Surrogate-model predictions

Within ML-estimated r²SCAN+rVV10, a film of hexagonal AuSn (0001) on cubic LaAlO₃ (110) (remark: this method failed a lab check: work of separation) is found to have an ideal work of separation of 0.87 J/m^2.
a film of face-centered cubic Th (111) on face-centered cubic Al (111) was studied in ML-estimated r²SCAN+rVV10, where its ideal work of separation equals 2.41 J/m^2.
Within ML-estimated r²SCAN+rVV10, a film of δ-TaNi₃ (010) on CsCl-type TiRe (110) is found to have an ideal work of separation of 5.17 J/m^2.
a film of tetragonal TiH₂ (112) on cubic TiW (110) [bcc (110)] was studied in ML-estimated r²SCAN+rVV10, where its ideal work of separation equals 3.09 J/m^2.
Within ML-estimated r²SCAN+rVV10, a film of hexagonal Co (101̄0) on orthorhombic CrB (021) is found to have an ideal work of separation of 5.77 J/m^2.
a film of orthorhombic FeAl₆ (001) on orthorhombic CsS (011) was studied in ML-estimated r²SCAN+rVV10 (remark: this method failed a lab check: work of separation), where its ideal work of separation equals 0.92 J/m^2.
Within ML-estimated r²SCAN+rVV10, a film of CsCl-type PrMg (110) on hexagonal WN (0001) is found to have an ideal work of separation of 4.3 J/m^2.
Within ML-estimated r²SCAN+rVV10, a film of orthorhombic MoP₂ (010) on trigonal La₂O₂Se (011̄1) (remark: this method failed a lab check: work of separation) is found to have an ideal work of separation of 0.86 J/m^2.
Within ML-estimated r²SCAN+rVV10, a film of hexagonal Ti (0001) on rhombohedral Sr₃P₂O₈ (011̄5) (remark: this method failed a lab check: work of separation) is found to have an ideal work of separation of 1.59 J/m^2.
Within ML-estimated r²SCAN+rVV10, Cmcm NaAlF4(010) on Fm-3m MgSe(100) is found to have an ideal work of separation of 0.25 J/m^2.
a film of FeB-type TiB (101) on B2 YbIn (110) was studied in ML-estimated r²SCAN+rVV10, where its ideal work of separation equals 2.67 J/m^2.
Within ML-estimated r²SCAN+rVV10, a film of tetragonal FeNi (100) on bcc Cs (110) is found to have an ideal work of separation of 0.95 J/m^2.
a film of trigonal ZrS₂ (0001) on orthorhombic GeS (100) was studied in ML-estimated r²SCAN+rVV10, where its ideal work of separation equals 0.33 J/m^2.
Within ML-estimated r²SCAN+rVV10, a film of CsCl-type VTc (110) on ζ-Fe2N-type V₂C (111) is found to have an ideal work of separation of 4.9 J/m^2.
a film of hexagonal Nb₅N₆ (0001) on orthorhombic GeS (100) was studied in ML-estimated r²SCAN+rVV10 (remark: this method failed a lab check: work of separation), where its ideal work of separation equals 1.91 J/m^2.
a film of β-Ta₂N (0001) on cubic CdF₂ (110) was studied in ML-estimated r²SCAN+rVV10 (remark: this method failed a lab check: work of separation), where its ideal work of separation equals 2.86 J/m^2.
Within ML-estimated r²SCAN+rVV10, Pna21 CdP2(100) on Fm-3m BaF2(111) is found to have an ideal work of separation of 0.41 J/m^2.
Within ML-estimated r²SCAN+rVV10, CoAl(110) on SrMoO3(110) (cubic perovskite structure) (remark: this method has passed no lab check, and failed one on pairs that react) is found to have an ideal work of separation of 1.92 J/m^2.
Fd-3m HfMo2(110) on I-42m V3S(110) was studied in ML-estimated r²SCAN+rVV10, where its ideal work of separation equals 4.23 J/m^2.
P-3m1 PdTe2(0001) on P-6m2 NbN(10-12) was studied in ML-estimated r²SCAN+rVV10, where its ideal work of separation equals 2.53 J/m^2.
a film of A15 Nb₃Te (111) on trigonal Sm₂O₂S (0001) was studied in ML-estimated r²SCAN+rVV10 (remark: this method failed a lab check: work of separation), where its ideal work of separation equals 2 J/m^2.
Within ML-estimated r²SCAN+rVV10, a film of orthorhombic Sc₂Se₃ (001) on cubic antiperovskite K₃OI (110) is found to have an ideal work of separation of 0.93 J/m^2.
Within ML-estimated r²SCAN+rVV10, Fddd TiSi2(111) on Fm-3m HoS(100) is found to have an ideal work of separation of 1.37 J/m^2.
a film of monoclinic Nb₆C₅ (021) on orthorhombic V₂MoO₈ (010) was studied in ML-estimated r²SCAN+rVV10 (remark: this method failed a lab check: work of separation), where its ideal work of separation equals 2.56 J/m^2.
Within ML-estimated r²SCAN+rVV10, Fd-3m Bi2Ir2O7(100) on Fm-3m ZrN(100) is found to have an ideal work of separation of 3.03 J/m^2.
a film of cubic YPt₃ (100) on orthorhombic Te₂SO₇ (010) was studied in ML-estimated r²SCAN+rVV10 (remark: this method failed a lab check: work of separation), where its ideal work of separation equals 0.77 J/m^2.
P63/mcm Ti5Si3(10-10) on Cmcm DyCl3(021) was studied in ML-estimated r²SCAN+rVV10 (remark: this method failed a lab check: work of separation), where its ideal work of separation equals 1.33 J/m^2.
Within ML-estimated r²SCAN+rVV10, I41/amd TbPO4(110) on P-3m1 MgAl2C2(0001) is found to have an ideal work of separation of 1.3 J/m^2.
the Pd (111)–CuAl2-type Mo₂B (101) interface was studied in ML-estimated r²SCAN+rVV10 (remark: this method has passed no lab check, and failed one on pairs that react), where its ideal work of separation equals 4.53 J/m^2.
Within ML-estimated r²SCAN+rVV10, Fm-3m Co(111) on C2/c Pd5B2(201) is found to have an ideal work of separation of 3.51 J/m^2.
Within ML-estimated r²SCAN+rVV10, R-3m As(0001) on F-43m GaP(111)B (remark: this method failed a lab check: work of separation) is found to have an ideal work of separation of 0.6 J/m^2.
Within ML-estimated r²SCAN+rVV10, C2/m Ni3Sn4(001) on Pm-3m SmRh(100) is found to have an ideal work of separation of 3.25 J/m^2.